Sr3Nb2TaO9 [Ama2, No. 40] by ML-r2SCAN+U -> shear modulus μ 87 GPa
C8H7BrFNbO [P21/c] by ML-r2SCAN+rVV10 -> mh* 7.2 m_e
Ti [P6_3/mmc, No. 194], dilute Sb solute by ML-DFT-r2SCAN -> enthalpy of dissolution of the solute from its elemental form -1.33 eV
ordered Sr0.5Ca0.5Se [P6_3/mmc, No. 194], (10-10) surface by ML-DFT-r2SCAN -> E_vac − E_VBM 4.71 eV
cubic Al(100) on top of tetragonal Ga2Te5(121) by ML-r2SCAN+rVV10 with HSE06 band edges (remark: this method failed a lab check) -> n-type Schottky barrier height 0.62 eV
cubic TmMg(111)/trigonal Sc2C(0001) interface by ML-r2SCAN+rVV10 (remark: this method failed a lab check) -> work of interfacial separation 2.04 J/m^2
KLiTlFeF6 [F-43m, No. 216] by ML-r2SCAN, quasi-harmonic to first order -> average linear CTE at 300 K (r2SCAN) 36.2 ppm/°C
Sn5H5ClCuFN2 [P2_1/c, No. 14] by ML-DFT-HSE06 -> predicted band gap 1.86 eV
Cd5BaO6 [C2/m, No. 12], (111) surface, from the bulk band edges by ML-DFT-HSE06 -> E_vac − E_VBM 5.07 eV
Sr3Al2O6 [Pc] by ML-DFT-HSE06 -> predicted band gap 5.02 eV
melt-quenched amorphous BLaAlOx (B:La:Al = 43:40:17) by ML-DFT-r2SCAN (remark: a learned potential made the glass) -> DC dielectric constant 13.4
InAsO3 [Pnma] by ML-r2SCAN, without spin-orbit coupling, averaged at 300 K, over all directions -> average hole effective mass 2.32 m_e
CaCdBeAs2 [P3m1] by ML-DFT-r2SCAN -> predicted band gap 1.11 eV
melt-quenched amorphous Ta0.49Ti0.26Hf0.25Ox by ML-r2SCAN+rVV10 (remark: a learned potential made the glass) -> formation energy per atom -3.25 eV per atom
Ba6Sc2HF17 [P2_1, No. 4] by ML-DFT-r2SCAN -> conduction-band effective mass 22.4 m_e
PdZn/3C-SiC(110) interface by ML-DFT-r2SCAN -> interface energy E_int 2.24 J/m^2